Surrogate-model predictions

According to ML-HSE06, the nearest-neighbour configuration of substitutional W on the Hf site and the Ca-on-Hf substitution in ferroelectric orthorhombic HfO2 (remark: shallow levels aren't counted) has a transition level above valence band (0/-1) of 3.4 eV.